Estimated by a model fitted to DFT

ML-predicted r2SCAN+rVV10 run on monoclinic CuAl(10-1)/tetragonal Hf5Te4(110) stack finished: interface separation energy = 1.36 J m⁻²
ML-predicted r2SCAN+rVV10 run on Fm-3m Rb2S(110) on Pm-3m PbTiO3(110) finished: interface separation energy = 0.93 J m⁻²
ML-predicted r2SCAN+rVV10 run on tetragonal BaS3(101)/monoclinic PrNbO4(22-1) stack finished: interface separation energy = 0.91 J m⁻²
ML-predicted r2SCAN+rVV10 run on Pm-3m YbPd(110) on F-43m CdTe(110) (remark: this method failed a lab check: work of separation) finished: interface separation energy = 1.6 J m⁻²